Machine-learning estimates, not calculations

| Formula | Functional | Remark | Work of separation W_sep [J/m2] |
|---|---|---|---|
| orthorhombic Co2Si(101) deposited on hexagonal PdTe(0001) | ML-predicted r2SCAN+rVV10 | - | 3.27 |
| Pbcn Mo2C(010) on I4/mmm Pt2Si(101) | ML-predicted r2SCAN+rVV10 | - | 3.66 |
| Pnma Ni2Si(001) on Fm-3m Cu(100) | ML-predicted r2SCAN+rVV10 | - | 3.6 |
| tetragonal WSi2(110) deposited on scheelite-type CaZnF4(001) | ML-predicted r2SCAN+rVV10 | this method failed a lab check: work of separation | 0.84 |